Estimated by a model fitted to DFT

hexagonal La2O3 (#164), pair made of an iron-for-lanthanum substitution and a strontium-for-lanthanum substitution by estimated HSE06 -> binding energy (positive if they attract) (Fe_La(-1) + Sr_La(-1) → Fe_La–Sr_La(-2)) 0.02 eV
zinc-blende ZnS, pair made of a cadmium-for-zinc substitution and an oxygen interstitial defect by ML-estimated HSE06 -> binding energy (positive if they attract) (Fermi level at the conduction band's bottom) 0.12 eV
zinc-blende InP (F-43m), Fe on In's site next to Mg on In's site by ML-HSE06 -> binding energy (positive if they attract) (Fermi level at the valence band's top) 0.22 eV
orthorhombic YF3, interstitial nitrogen diffusion, q = +1 by estimated r2SCAN -> migration barrier 0.81 eV